Machine-learning estimates, not calculations

Formula & Space group & System & Method & Result \\
\hline
polar orthorhombic hafnium dioxide & Pca2$_1$ & Ti atom occupying a Hf lattice site neighboring a Se atom occupying an O lattice site & ML-predicted HSE06 hybrid DFT & association energy (> 0 is attractive) for Se$_\text{O}^{×}$ + Ti$_\text{Hf}$′′ -> (Se$_\text{O}$–Ti$_\text{Hf}$)′′ 0.7 eV \\
aluminum nitride & - & S atom occupying a N lattice site neighboring a Br atom occupying a N lattice site & ML-HSE06 hybrid DFT & association energy (> 0 is attractive) for Fermi energy at the conduction band edge 0.23 eV \\
3C-silicon carbide & - & migration of the Ti$_\text{C}$–V$_\text{C}$ pair, charge state 0 & surrogate r2SCAN meta-GGA & migration barrier 5.73 eV \\
α-quartz silicon dioxide & - & Si vacancy neighboring an Al atom occupying a Si lattice site & ML-predicted HSE06 hybrid DFT & association energy (> 0 is attractive) for neutral defects 1.82 eV \\